## (001)-oriented Ga2BaBr6 surface in P-1
ML-r²SCAN+rVV10 results
ionization potential: 6.9 eV

## (001)-oriented BaSc2F8 surface in C2/m
ML-r2SCAN meta-GGA results
ionization potential: 8.9 eV

## (2-1-13)-oriented BiCd2SbO6 surface in R3
ML-r2SCAN meta-GGA results
ionization potential: 5.8 eV

## (112)-oriented AgZn6InTe8 surface in P-42m
ML-r²SCAN+rVV10 results
ionization potential: 5.3 eV

## (110)-oriented ClF·HF surface in P21
ML-r2SCAN meta-GGA results
ionization potential: 8.1 eV

## (101)-oriented iron(III) sulfide surface in Cc
ML-r²SCAN+rVV10 results
ionization potential: 6.1 eV

## (10-10)-oriented thorium oxycarbonate surface in P-62c
ML-r²SCAN+rVV10 results
ionization potential: 6.4 eV

## (010)-oriented Sr2HgTiV2O10 surface in P-1
ML-r2SCAN meta-GGA results
ionization potential: 6.8 eV